Estimates, from a fitted model

ML-estimated Debye temperature [K]:
V₂Fe | 531
Be2Sn | 484
RhHfSb | 297
Ru₀.₇Co₀.₃ [Fm-3m] | 490
SnZr₂ | 331
GaSb0.75As0.25 [F-43m] | 283
CuGaGe | 295
PbNbSe₂ | 162
CaAg₂La₂ | 160
Mg₃PN | 652
Fe₂.₉₂As₁.₀₂S₀.₁Se₁.₉ | 264
YGe₂Co₂C | 410
VCoPRu | 397
In₇Fe₂Mg₃ | 236
Ag₃B₆I₀.₈Cl₀.₂O₁₀ [Pnma] | 386
CeRhGe2 | 259
LaCo4Sb12 | 305
La3Ge4Pt3 [I-43d] | 237
PtLa₃Sb₅ | 225
MnIrCoGe | 321
NiZr₃ | 265
Pr₀.₉₀₁₆Sc₀.₀₇₈₄Sb₀.₈₁Te₁.₂₁ | 221
Pd₀.₂₅Pt₀.₇₅ [Fm-3m] | 248
Fe₃Al₂Ge₅ | 414